Machine-learning estimates, not calculations

1. P21/m ZrTe3(10-1) on Cmce BaSiN2(010): ML-r2SCAN+rVV10 (remark: this method failed a lab check: work of separation) work of separation per unit area 0.6 J m-2
2. Y$_2$BiO$_2$(103) on a Nb$_2$C(201) substrate: ML-r2SCAN+rVV10 work of separation per unit area 2.2 J m-2
3. Fm-3m Ni(100) on I-42m Zr3GeO8(001): ML-r2SCAN+rVV10 (remark: this method failed a lab check: work of separation) work of separation per unit area 2 J m-2
4. In(001) on a cubic CdS(110) substrate: ML-r2SCAN+rVV10 (remark: this method failed a lab check: work of separation) work of separation per unit area 0.5 J m-2
5. In(101) on a ScPd$_3$(100) substrate: ML-r2SCAN+rVV10 work of separation per unit area 3 J m-2
6. ZrS(001) on a hexagonal La(0001) substrate: ML-r2SCAN+rVV10 work of separation per unit area 1.5 J m-2
7. Pnma MgB4(101) on P42/mnm TiO2(100): ML-r2SCAN+rVV10 work of separation per unit area 1.8 J m-2
8. CuPN$_2$(101) on a Ge(100) substrate: ML-r2SCAN+rVV10 work of separation per unit area 2.1 J m-2
9. P4/mmm FePd(101) on P-4m2 Si3Ge(112) [diamond structure (110)]: ML-r2SCAN+rVV10 (remark: this method failed a lab check: work of separation) work of separation per unit area 2.9 J m-2
10. Nb$_3$Sn(111) on a Th$_3$N$_4$(0001) substrate: ML-r2SCAN+rVV10 (remark: this method failed a lab check: work of separation) work of separation per unit area 2.4 J m-2
11. MoC(11$\bar{2}$0) on a PtCoO$_2$(0001) substrate: ML-r2SCAN+rVV10 work of separation per unit area 6.2 J m-2
12. trigonal Si$_3$N$_4$(10$\bar{1}$0) on a CaZrO$_3$(100) substrate: ML-r2SCAN+rVV10 work of separation per unit area 3.7 J m-2
13. PrB$_6$(111) on a ThIr$_5$(0001) substrate: ML-r2SCAN+rVV10 work of separation per unit area 3.8 J m-2
14. V(110)–Ta-terminated Ta$_2$AlC(0001) (211 MAX structure) interface: ML-r2SCAN+rVV10 (remark: this method has passed no lab check, and failed one on pairs that react) interface separation energy 5.2 J m-2
15. TiC(100) on a CoB(001) substrate: ML-r2SCAN+rVV10 work of separation per unit area 3.4 J m-2
16. I4/mmm ZrH2(101) on I-42d AgGaTe2(110): ML-r2SCAN+rVV10 (remark: this method failed a lab check: work of separation) work of separation per unit area 1.1 J m-2
17. RhTe(10$\bar{1}$1) on a PbI$_2$(0001) substrate: ML-r2SCAN+rVV10 (remark: this method failed a lab check: work of separation) work of separation per unit area 0.3 J m-2
18. Ti$_3$Al(0001) on a TaSb$_2$(10$\bar{1}$) substrate: ML-r2SCAN+rVV10 work of separation per unit area 2.4 J m-2
19. NaLuS$_2$(10$\bar{1}$4) on a Cu$_2$GeSe$_3$(010) substrate: ML-r2SCAN+rVV10 work of separation per unit area 0.6 J m-2
20. CuZn(110)–Bi$_2$O$_3$($\bar{1}$01) (bismite structure) interface: ML-r2SCAN+rVV10 (remark: this method failed a lab check: a work of adhesion's change between two substrates) interface separation energy 0.8 J m-2
21. I4/mmm TiH2(101) on Cmcm VB(111): ML-r2SCAN+rVV10 work of separation per unit area 3.2 J m-2
22. Ti(0001) on a Zr$_3$AlN(001) substrate: ML-r2SCAN+rVV10 work of separation per unit area 3.7 J m-2
23. P6/mmm VB2(10-11) on P42/mnm GeO2(100): ML-r2SCAN+rVV10 (remark: this method failed a lab check: work of separation) work of separation per unit area 1.2 J m-2
24. ErMg(100) on a PtCoO$_2$(01$\bar{1}$2) substrate: ML-r2SCAN+rVV10 work of separation per unit area 4.1 J m-2